Surrogate-model predictions

Q: What does ML-r2SCAN+rVV10 give for P63/mmc NbSe2(0001) on P-31m CdAs2O6(10-11) (remark: this method failed a lab check: work of separation)?
A: The work of separation is 0.26 J/m^2.

Task: estimate the ML-r2SCAN+rVV10 result for Im-3m Ta(110) on I41/amd ScVO4(101) (remark: this method failed a lab check: work of separation).
Answer: work of separation 2.57 J/m^2

Task: estimate the ML-r2SCAN+rVV10 result for rhombohedral Pt2Te3(0001)/hexagonal HfB2(0001).
Answer: work of separation 2.41 J/m^2

Q: What does ML-r2SCAN+rVV10 give for Pm-3m NdZn(110) on P63/mmc PdTe(10-10)?
A: The work of separation is 1.98 J/m^2.

Task: estimate the ML-r2SCAN+rVV10 result for FeB-type TiB(001)/perovskite Ti3AlN(100).
Answer: work of separation 5.9 J/m^2

Q: What does ML-r2SCAN+rVV10 give for body-centered cubic Li(100)/tetragonal Ag2BaGeS4(001) (remark: this method failed a lab check: work of separation)?
A: The work of separation is 1.87 J/m^2.

Q: What does ML-r2SCAN+rVV10 give for tetragonal FePt(001)/stannite-type Cu2CdGeTe4(103) (remark: this method failed a lab check: work of separation)?
A: The work of separation is 2.52 J/m^2.

Q: What does ML-r2SCAN+rVV10 give for Pd(001)/trigonal boria-type B2O3(01−11) (remark: this method failed a lab check: a work of adhesion's change between two substrates)?
A: The work of separation is 0.5 J/m^2.

Task: estimate the ML-r2SCAN+rVV10 result for tetragonal Sr2TiO4(001)/rhombohedral NaLuS2(10-14).
Answer: work of separation 1.47 J/m^2

Q: What does ML-r2SCAN+rVV10 give for NaCl-type ErAs(100)/cubic Fe3O4(110)?
A: The work of separation is 2.03 J/m^2.

Q: What does ML-r2SCAN+rVV10 give for tetragonal Ni2B(101)/cubic HfN(100)?
A: The work of separation is 3.61 J/m^2.

Task: estimate the ML-r2SCAN+rVV10 result for cubic CoSi2(110)/B2 TmTl(110).
Answer: work of separation 3.01 J/m^2